Estimated by a model fitted to DFT

α-quartz SiO2, nearest-neighbor pair of a Be_i interstitial and a gallium atom occupying a silicon site; ML-estimated HSE06 (remark: shallow levels aren't counted); energy of the +1/-1 transition above the valence band top: 6.12 eV
4H-SiC, first-neighbour pair formed by the Cu_C substitutional defect and the F_C substitutional defect; ML-HSE06; binding energy (positive if they attract) (Fermi level at the conduction band's bottom): 2.21 eV
InGaZnO4 [P2/m], nearest-neighbour pair of Mg at a site normally held by In and Te at a site normally held by O, an ordered alloy; estimated HSE06 (remark: shallow levels aren't counted); E(+3/+1) − E_VBM: 0.91 eV
wurtzite AlN, single N vacancy and an extra Ni atom between lattice sites side by side; ML-HSE06 (remark: shallow levels aren't counted); ε(-1/-2) − E_V: 5.23 eV
monoclinic HfO2, substitutional Li on the Hf sublattice next to N substituting for O; estimated HSE06; binding energy (positive if they attract) (Fermi level at mid-gap): -0.78 eV
Ge, mobile interstitial Bi in charge state +1, diamond-cubic; ML-estimated r2SCAN; long-range migration barrier: 1.15 eV
theta-Al2O3 [C2/m], F_O-Sr_Al pair; ML-predicted HSE06; fixed-charge binding energy for F_O(+1) + Sr_Al(+1) → F_O–Sr_Al(+2): 0.41 eV
anatase TiO2, interstitial F atom with charge -1; surrogate HSE06; rate-limiting migration barrier: 0.46 eV
cubic BAs, As_B substitution next to calcium in place of one boron atom; estimated HSE06; binding energy for E_F pinned at mid-gap: 0.86 eV
wurtzite ZnO, substitutional arsenic on the zinc sublattice next to strontium replacing a zinc atom; surrogate HSE06; pair binding energy (As_Zn(+1) + Sr_Zn(0) → As_Zn–Sr_Zn(+1)): 0.22 eV
C [Fd-3m], As on C's site next to interstitial Li; surrogate HSE06; binding energy (positive if they attract) (As_C(+1) + Li_i(-1) → As_C–Li_i(0)): 3.27 eV
GaAs, Ge_int in charge state +1, zinc-blende; surrogate r2SCAN; migration barrier: 0.78 eV
tetragonal SrTiO3, single Fe atom replacing Ti directly beside the Ni_Ti substitutional defect; estimated HSE06; binding energy associated with Fe_Ti(0) + Ni_Ti(0) → Fe_Ti–Ni_Ti(0): 0.2 eV
monoclinic Ga2O3, In atom occupying a Ga site paired with K on the Ga site; ML-HSE06 (remark: shallow levels aren't counted); -1/-2 charge-state transition energy above the VBM: 1.57 eV
SiGe, ordered as zinc blende (the real alloy is random), O on Si's site next to a vacancy of Ge; estimated HSE06 (remark: shallow levels aren't counted); ε(+1/0) referenced to the valence band edge: 0.13 eV
β-Si3N4 [P63/m], Lu-on-Si substitution in the first coordination shell of substitutional Si on the N site; estimated HSE06; association energy for Lu_Si(0) + Si_N(+1) → Lu_Si–Si_N(+1): 2.04 eV
zinc-blende InP, Fe on In's site next to interstitial Cl; ML-HSE06; energy gain upon Fe_In(-1) + Cl_i(-1) → Fe_In–Cl_i(-2): 0.14 eV
silicon, F_Si-Cu_i complex; ML-estimated HSE06; binding energy (Fermi level at the conduction band's bottom): 1.67 eV
wurtzite GaN, Sr-on-Ga substitution with the C_N substitutional defect as its nearest neighbour; ML-HSE06; binding energy (positive if they attract) (Fermi level at the valence band's top): 3.05 eV
bulk 2H-MoS2, beryllium substituting for molybdenum paired with phosphorus at a sulfur site; ML-HSE06 (remark: shallow levels aren't counted); E(0/-1) − E_VBM: 0.23 eV
zircon, ZrSiO4, first-neighbour pair formed by Mn on the Si sublattice and the Ta_Si substitutional defect; ML-predicted HSE06; reaction energy gain for Mn_Si(+2) + Ta_Si(+1) → Mn_Si–Ta_Si(+3): -0.4 eV
monoclinic zirconia [P2_1/c], defect pair of the vanadium interstitial and substitutional gallium on the zirconium site; estimated HSE06 hybrid DFT; binding energy (positive if they attract) (Ga_Zr(-1) + vanadium_i(+2) → Ga_Zr–vanadium_i(+1)): 1.18 eV
zinc-blende CdTe, single I atom replacing Te in the first coordination shell of a single Mg atom replacing Cd; ML-predicted HSE06; binding energy for I_Te(+1) + Mg_Cd(0) → I_Te–Mg_Cd(+1): 0.15 eV
rock-salt TiN, W_N with a neighbouring V_N; ML-estimated r2SCAN; migration enthalpy: 3.74 eV
Hf0.5Zr0.5O2 in hafnia's polar orthorhombic form, with Hf and Zr in alternate (001) planes, single Mg atom replacing Hf adjacent to Br substituting for O; surrogate HSE06 (remark: shallow levels aren't counted); ε(-1/-3) referenced to the valence band edge: 5.39 eV
wurtzite BeO, Hf interstitial with charge +4; ML-estimated HSE06; long-range migration barrier: 2.59 eV
zinc-blende GaSb, Si at a Sb site beside N at a Sb site; ML-estimated HSE06; binding energy when E_F lies at the valence band's top: -0.09 eV
ZnS [F-43m], Si(i) in charge state 0, zinc-blende; surrogate r2SCAN; activation energy for migration: 0.78 eV
zinc-blende ZnSe [F-43m], 1NN complex of Cl occupying one Se site with Y substituting for Zn; estimated HSE06; binding energy evaluated at mid-gap: -0.28 eV
Si2N2O [Cmc21], migration of interstitial Mn, orthorhombic, charge 0; ML-predicted r2SCAN; migration barrier: 0.33 eV
bixbyite In2O3, vacant In site paired with interstitial Cl; ML-HSE06 (remark: shallow levels aren't counted); energy of the +1/-2 transition above the valence band top: 1.79 eV